Machine-learning estimates, not calculations

{"formula": "Cu(100)/ZrW2(110)", "xc": "ML-predicted r2SCAN+rVV10", "ideal work of separation (W_sep) [J/m²]": 4.02}
{"formula": "Cd(0001)/Ta2Se(001)", "xc": "ML-predicted r2SCAN+rVV10", "ideal work of separation (W_sep) [J/m²]": 0.56}
{"formula": "cubic TaN(100)/CaMg2N2(0001)", "xc": "ML-predicted r2SCAN+rVV10", "remark": "this method failed a lab check: work of separation", "ideal work of separation (W_sep) [J/m²]": 1.59}
{"formula": "Lu2Ti2O7(110)/BaMgF4(010)", "xc": "ML-predicted r2SCAN+rVV10", "ideal work of separation (W_sep) [J/m²]": 0.73}
{"formula": "Pnma PtSi(100) on Pm-3m LiTl(100)", "xc": "ML-predicted r2SCAN+rVV10", "ideal work of separation (W_sep) [J/m²]": 2.26}
{"formula": "SrHg(110)/hexagonal MoS2(0001)", "xc": "ML-predicted r2SCAN+rVV10", "remark": "this method failed a lab check: work of separation", "ideal work of separation (W_sep) [J/m²]": 1.02}
{"formula": "Cmcm YGe(001) on I4/mcm Hf2Ge(101)", "xc": "ML-predicted r2SCAN+rVV10", "ideal work of separation (W_sep) [J/m²]": 2.3}
{"formula": "Pd3Sn(100)/LiI(100)", "xc": "ML-predicted r2SCAN+rVV10", "remark": "this method failed a lab check: work of separation", "ideal work of separation (W_sep) [J/m²]": 1.04}
{"formula": "Cmcm YGe(111) on Fm-3m Li3Sb(100)", "xc": "ML-predicted r2SCAN+rVV10", "remark": "this method failed a lab check: work of separation", "ideal work of separation (W_sep) [J/m²]": 1.25}
{"formula": "Pd(110)/TlInSe2(211)", "xc": "ML-predicted r2SCAN+rVV10", "remark": "this method failed a lab check: work of separation", "ideal work of separation (W_sep) [J/m²]": 2.03}
{"formula": "Fm-3m Pd(111) on C2/m AlNbO4(001)", "xc": "ML-predicted r2SCAN+rVV10", "remark": "this method failed a lab check: work of separation", "ideal work of separation (W_sep) [J/m²]": 0.94}
{"formula": "P63/mmc CuS(0001) on P63/mmc MoS2(0001)", "xc": "ML-predicted r2SCAN+rVV10", "remark": "this method failed a lab check: work of separation", "ideal work of separation (W_sep) [J/m²]": 0.72}